ML-DFT-r2SCAN gives YNb$_{3}$S$_{6}$ in P6$_{3}$/mcm a shear modulus of 60 GPa. ML-r2SCAN+rVV10 predicts that CuZn(110) on C-ended Ti3AlC(111) (antiperovskite structure) (remark: this method failed a lab check) has a work of separation of 3.33 J/m². ML-DFT-HSE06 predicts that amorphous As$_{79}$Se$_{21}$ (remark: a learned potential made the glass) has a predicted gap without tail states of 1.76 eV. ML-DFT-r2SCAN gives the (310) In$_{3}$AlP$_{4}$ surface in P$\bar{4}$3m a surface energy of 1.02 J/m². ML-DFT-HSE06 gives Zn vacancy in Ca2ZnSb2 in Ibam (remark: further charges may be stable) a transition level above valence band (0/-1) of 0.00 eV. ML-r2SCAN+rVV10 with HSE06 band edges predicts that the Pd(111)/NaTaO$_{3}$(120) interface has an electron barrier of 0.85 eV. ML-DFT-r2SCAN predicts that the ZrIr$_{2}$/AlGaSb$_{2}$(110) interface has an interface energy of 0.66 J/m². ML-DFT-r2SCAN predicts that the (100) surface of Hf2Mg5Tl4Sn3Rh6O30 in I4/m has a surface energy of 1.40 J/m². ML-DFT-HSE06 gives antimony on the tellurium site (Sb$_\text{Te}$) in ZnInSbTe in R3m (remark: further charges may be stable) a transition level above valence band (0/-1) of 0.01 eV. ML-DFT-r2SCAN predicts that SnGe$_{2}$O$_{6}$ in I$\bar{4}$2m (remark: without LO-TO splitting) has a top optical phonon of 905 cm⁻¹. ML-DFT-r2SCAN gives the (110) surface of PuNi8 in I4/mmm a work function of 4.21 eV. ML-r2SCAN+rVV10 gives SnS$_{2}$ monolayer supported on TaS$_{2}$ a unrelaxed work of separation of 0.24 J/m². ML-DFT-r2SCAN predicts that Cd$_{2}$HgS$_{3}$ in Imm2 (absolute temperature 300 K) has an isotopically pure lattice thermal conductivity of 1.71 W/(m K). ML-DFT-r2SCAN predicts that Zn$_{3}$SbTe$_{3}$ in I2$_{1}$3 has a shear modulus of 17.4 GPa. ML-DFT-r2SCAN gives amorphous (Bi$_{2}$O$_{3}$)$_{0.48}$(In$_{2}$O$_{3}$)$_{0.41}$(Ga$_{2}$O$_{3}$)$_{0.11}$ (remark: a learned potential made the glass) a static dielectric constant of 20.6. ML-r2SCAN+rVV10 gives the Mg(0001)/N-ended tungsten carbide-structured TaN(10$\bar{1}$2) interface (remark: this method failed a lab check) a work of separation of 2.03 J/m². ML-r2SCAN with HSE06's shift predicts that amorphous Hf$_{0.36}$Zr$_{0.23}$Si$_{0.23}$Al$_{0.18}$O$_{1.163}$N$_{0.498}$ (remark: a learned potential made the glass; this method failed a lab check) has a predicted Tauc gap of 3.86 eV. ML-DFT-r2SCAN gives a dilute Pt impurity in Zn in P6/mmm a heat of solution from its element of -0.98 eV. ML-r2SCAN+rVV10 predicts that the TiAl(101)/MoSi-ended Mo$_{5}$Si$_{3}$(110) interface (remark: this method failed a lab check) has a work of separation of 3.99 J/m². ML-DFT-r2SCAN predicts that TaTiReIr in Fm$\bar{3}$m has a bulk modulus of 276 GPa. ML-r2SCAN with hybrid band edges gives the amorphous ScO$_{1.29}$N$_{0.14}$/Si$_{3}$Ge heterojunction (remark: a learned potential made the glass; this method failed a lab check) an electron barrier of 1.69 eV. ML-r2SCAN+U gives Ba$_{2}$Nd$_{2}$MnFe$_{3}$O$_{10}$ in Pca2$_{1}$ a bulk modulus of 130 GPa. ML-r2SCAN+rVV10 predicts that TiO$_{2}$(100) [P4$_{2}$/mnm] on Ge(111) [Fd$\bar{3}$m] (remark: this method failed a lab check) has a work of separation of 0.87 J/m². ML-DFT-HSE06 gives magnesium on the lanthanum site (Mg$_\text{La}$) in LaMg$_{3}$P$_{3}$ in R$\bar{3}$ (remark: further charges may be stable) a transition level above valence band (0/-1) of 0.09 eV. ML-r2SCAN+U predicts that the (110) Nd$_{8}$RhCr$_{7}$O$_{24}$ surface in P$\bar{1}$ (remark: 4f levels left out) has an ionization potential of 4.09 eV. ML-DFT-r2SCAN predicts that the (111) Na$_{3}$SeO$_{4}$ surface in P$\bar{4}$2m has a surface energy of 0.30 J/m². ML-DFT-r2SCAN predicts that YSb$_{5}$O$_{12}$ in R$\bar{3}$m (remark: without LO-TO splitting) has a top optical phonon of 818 cm⁻¹. ML-r2SCAN+rVV10 gives amorphous 32La$_{2}$O$_{3}$·28Al$_{2}$O$_{3}$·40ZnO (remark: a learned potential made the glass) a formation energy of -3.10 eV/atom. ML-DFT-r2SCAN gives monoclinic Cs₃SrCaY₃Mn₄O₁₆ in Cm a shear modulus of 46.9 GPa. ML-r2SCAN with HSE06 band edges predicts that ytterbium at the gallium position (Yb$_\text{Ga}$) in GaN in P6$_{3}$mc (remark: further charges may be stable) has a transition level above valence band (+1/0) of 0.20 eV. ML-r2SCAN+rVV10 predicts that the (0001) Ba(CH$_{5}$N$_{3}$)$_{6}$(GeH$_{4}$)$_{2}$ surface in R$\bar{3}$ has a surface energy of 0.13 J/m². ML-DFT-r2SCAN predicts that amorphous 75SiO$_{2}$·12.5Y$_{2}$O$_{3}$·9.4Sc$_{2}$O$_{3}$·3.1La$_{2}$O$_{3}$ (remark: a learned potential made the glass) has a predicted gap with tail states of 4.54 eV.